Estimated by a model fitted to DFT

* 2H-WSe2 (P63/mmc), F on Se's site next to Re on W's site: estimated HSE06 E_B (neutral) 0.61 eV
* cubic BAs (F-43m), complex of Ta substituting for B and one C atom in place of a host As atom at nearest-neighbour separation: ML-HSE06 binding energy (positive if they attract) (C_As(-1) + Ta_B(0) → C_As–Ta_B(-1)) 0.82 eV
* germanium, Lu on Ge's site next to Mg on Ge's site: ML-HSE06 (remark: shallow levels aren't counted) thermodynamic 0/-1 level above the valence band 0.2 eV
* bcc W, substitutional P on the W sublattice diffusing with a W vacancy: ML-estimated r2SCAN kinetic barrier to long-range diffusion 2.01 eV
* Si3N4 (P63/m), Sb migration by the interstitial mechanism, β-phase, charge -1: ML-r2SCAN migration barrier 0.31 eV
* β-Ga2O3, nickel atom occupying a gallium site next to an yttrium atom occupying a gallium site: ML-predicted HSE06 (remark: shallow levels aren't counted) 0/-1 level below the conduction band minimum 2.63 eV
* GaSb, diffusing Br interstitials in charge state -1, zinc-blende: ML-estimated r2SCAN migration energy 0.97 eV
* monoclinic HfO2, nearest-neighbour pair of Sr at a site normally held by Hf and a single Be atom replacing Hf: ML-estimated HSE06 (remark: shallow levels aren't counted) 0/-1 level below the conduction band minimum 4.37 eV
* zinc-blende CdTe (F-43m), nearest-neighbour configuration of the N_Te substitutional defect and a single Cl atom replacing Te: ML-HSE06 binding energy with pair and constituents neutral 1.85 eV
* cuprite Cu2O, interstitial H next to interstitial N: ML-HSE06 energy lowering upon pairing, H_i(+1) + N_i(0) → H_i–N_i(+1) 1.18 eV
* hafnon, HfSiO4, 1NN complex of the Al_Hf substitutional defect with one Si atom in place of a host Hf atom: ML-estimated HSE06 (remark: shallow levels aren't counted) -1/-2 ionization level above the VBM 5.48 eV
* corundum (Al2O3), interstitial O atom next to the Fe_Al substitutional defect: estimated HSE06 energy lowering upon pairing, Fe_Al(-1) + O_i(-2) → Fe_Al–O_i(-3) -0.06 eV
* bulk 2H-MoS2, W on Mo's site next to Y on Mo's site: estimated HSE06 E_B (neutral) -0.04 eV
* YOF (R-3m), migration of interstitial Au, rhombohedral, charge -1: ML-r2SCAN kinetic barrier to long-range diffusion 1.3 eV
* zinc-blende GaAs (F-43m), substitutional iron on the gallium sublattice paired with niobium at a gallium site: estimated HSE06 neutral binding energy 0.65 eV
* hexagonal BN, substitutional Si on the B sublattice beside substitutional As on the N sublattice: estimated HSE06 (remark: shallow levels aren't counted) 0/-1 level relative to the VBM 3.75 eV
* SiC (F-43m), Co migration by the interstitial mechanism, 3C, charge +2: ML-HSE06 migration energy 2.51 eV
* InGaZnO4 (P2/m), Re_Zn-O_i pair, an ordered alloy: ML-estimated HSE06 (remark: shallow levels aren't counted) ε(+1/0) referenced to the valence band edge 2.57 eV
* Ni (Fm-3m), vacancy-mediated Pt_Ni (V_Ni partner), fcc: surrogate r2SCAN migration enthalpy 1.45 eV
* α-quartz SiO2, P-on-Si substitution immediately neighbouring Na at a site normally held by Si: ML-estimated HSE06 binding energy in the neutral charge state 6.48 eV
* ZrO2 (P42/nmc), W migration by the interstitial mechanism, tetragonal, charge +4: ML-estimated r2SCAN kinetic barrier to long-range diffusion 2.43 eV
* TiO2 (I41/amd), Fe_Ti-V_Ti pair in charge state -3, anatase: ML-estimated HSE06 migration enthalpy 2.34 eV
* ZnS (F-43m), zirconium hopping via vacancies, zinc-blende, on Zn's site, paired with a vacancy of Zn, charge -2: estimated r2SCAN migration enthalpy 1.66 eV
* bixbyite In₂O₃ (Ia-3), complex of substitutional S on the O site and vanadium in an interstitial position: ML-DFT-HSE06 pair binding energy for neutral pair from neutral constituents (positive if bound) 0.22 eV